Estimates for ideal, clean interfaces

Fd-3m Bi2Ir2O7(100) on Fm-3m LuS(100) by ML-estimated r²SCAN+rVV10 → work of separation 3.1 J/m²
Cu (100)/SrMg2As2 (0001) interface by ML-estimated r²SCAN+rVV10 (remark: this method failed a lab check: work of separation) → work of separation 1.46 J/m²
Tb (10-11)/ZrSi2 (021) interface by ML-estimated r²SCAN+rVV10 → work of separation 3 J/m²
Pnma Ir3Si4(100) on R3m NiS(11-20) by ML-estimated r²SCAN+rVV10 → work of separation 1.75 J/m²
HfB2 (11-20)/Ag2ZnSnS4 (001) interface by ML-estimated r²SCAN+rVV10 (remark: this method failed a lab check: work of separation) → work of separation 1.8 J/m²
KNdTe2 (10-11)/Mg3Sb2 (01-11) interface by ML-estimated r²SCAN+rVV10 → work of separation 0.68 J/m²
MoC (10−10) covered by CoAl (110) by ML-estimated r²SCAN+rVV10 (remark: this method has passed no lab check, and failed one on pairs that react) → work of separation 4.42 J/m²
Cr3C2 (001)/Sr2Sn (001) interface by ML-estimated r²SCAN+rVV10 (remark: this method failed a lab check: work of separation) → work of separation 1.99 J/m²
Pd2Si (0001) covered by Sn (100) by ML-estimated r²SCAN+rVV10 (remark: this method has passed no lab check, and failed one on pairs that react) → work of separation 2.01 J/m²
NiB (010)/YPt3 (100) interface by ML-estimated r²SCAN+rVV10 → work of separation 4.54 J/m²
Pnma GeSe(100) on P63mc MgTe(10-10) by ML-estimated r²SCAN+rVV10 → work of separation 0.39 J/m²
Ta (111)/YSF (0001) interface by ML-estimated r²SCAN+rVV10 (remark: this method failed a lab check: work of separation) → work of separation 1.41 J/m²
I-43d Y2C3(100) on R-3m NaInSe2(10-14) by ML-estimated r²SCAN+rVV10 (remark: this method failed a lab check: work of separation) → work of separation 1.55 J/m²
P63/mmc Ti3AlC2(0001) on Fdd2 Au2O3(010) by ML-estimated r²SCAN+rVV10 (remark: this method failed a lab check: work of separation) → work of separation 8.61 J/m²
Pmmn Cu3Ge(001) on C2/c Cu6Sn5(110) by ML-estimated r²SCAN+rVV10 → work of separation 2.25 J/m²
MnAl (001)/HfTe3 (001) interface by ML-estimated r²SCAN+rVV10 → work of separation 1.6 J/m²